Machine-learning estimates, not calculations

Compound  Symmetry  System  Method  Remark  Result
tetragonal SrTiO3  I4/mcm  Sr vacancy beside Ag on the Sr site  ML-estimated HSE06  shallow levels aren't counted  -2/-3 level relative to the VBM 0.84 eV
Hf0.5Zr0.5O2 in hafnia's polar orthorhombic form, with Hf and Zr in alternate (001) planes  -  La substituting for Hf paired with substitutional Na on the Hf site at nearest-neighbour distance  surrogate HSE06  shallow levels aren't counted  +2/+1 ionization level above the VBM 0.5 eV